triclinic Cd₃Fe₃Pt₅N (space group #2) by ML-r²SCAN => plasma frequency 3.16 eV
Sr8Ag2N (space group C2/m) by ML-r²SCAN+rVV10 => plasma frequency 2.03 eV
TaNiAu2 (space group P4mm) by ML-r²SCAN => plasma frequency 5.32 eV
TiMoAl6 (space group Cmmm) by ML-r²SCAN => plasma frequency 2.63 eV
HfMoAg (space group P4/nmm) by ML-r²SCAN => plasma frequency 4.23 eV
cubic HfMo₃C₄ (space group #221) by ML-r²SCAN => plasma frequency 6.15 eV
hexagonal LaNi₆In₄ (space group #187) by ML-r²SCAN => plasma frequency 3.37 eV
Li6Y2Sc (space group Pbcn) by ML-r²SCAN, from the Fermi surface => mean plasma frequency 2.35 eV
Ta4Nb4Re (space group Pbam) by ML-r²SCAN => plasma frequency 6.05 eV
orthorhombic ScNb₅Ru₆ (space group #65) by ML-r²SCAN => plasma frequency 4.22 eV
rhombohedral K₃U₃NpTe₈ (space group #166) by ML-r²SCAN+rVV10 => plasma frequency 0.70 eV
tetragonal V₅Cr₄Fe (space group #123) by ML-r²SCAN => plasma frequency 4.71 eV
monoclinic La₄AsTeSe₂ (space group #10) by ML-r²SCAN+rVV10 => plasma frequency 3.55 eV
tetragonal Sc₂Ru₂Ag (space group #127) by ML-r²SCAN => plasma frequency 3.35 eV
monoclinic Sc₆Sb₅N (space group #12) by ML-r²SCAN => plasma frequency 2.12 eV
tetragonal Ba₃Ga₄Pd₈Pt₄Au₂ (space group #115) by ML-r²SCAN => plasma frequency 3.36 eV
Y2Pd3AgGe4 (space group Cmcm) by ML-r²SCAN => plasma frequency 4.76 eV
Mg3Au4Zr4 (space group Immm) by ML-r²SCAN => plasma frequency 3.21 eV
rhombohedral NaGe₄As₃ (space group #166) by ML-r²SCAN, from the Fermi surface => mean plasma frequency 1.52 eV
tetragonal Ba₄MgZn₃PtRh₃ (space group #123) by ML-r²SCAN => plasma frequency 2.80 eV
tetragonal HoCrB₃Sb (space group #107) by ML-r²SCAN => plasma frequency 2.36 eV
rhombohedral Sc₄Ni₂Cu (space group #166) by ML-r²SCAN => plasma frequency 3.55 eV
tetragonal Ca₃CrCuAg (space group #123) by ML-r²SCAN => plasma frequency 3.88 eV
hexagonal V₁₁Al (space group #189) by ML-r²SCAN => plasma frequency 2.97 eV
hexagonal Sc₄RuIr₂Ag (space group #176) by ML-r²SCAN => plasma frequency 3.93 eV
tetragonal Sc₂Pd₈S (space group #123) by ML-r²SCAN => plasma frequency 2.91 eV
tetragonal Y₂Ga₈Co₂Ag₃Os₄Pd₂ (space group #139) by ML-r²SCAN => plasma frequency 3.21 eV
La2Mg6InSb (space group Cmme) by ML-r²SCAN => plasma frequency 2.62 eV
monoclinic Si₃Au₂Sb₂ (space group #12) by ML-r²SCAN+rVV10 => plasma frequency 4.11 eV
Mg18Nb4Co2Rh3 (space group P-3m1) by ML-r²SCAN+rVV10 => plasma frequency 2.58 eV
Mg6IrAg2 (space group P-3m1) by ML-r²SCAN => plasma frequency 6.04 eV
monoclinic NiSi₄ (space group #12) by ML-r²SCAN, from the Fermi surface => mean plasma frequency 4.79 eV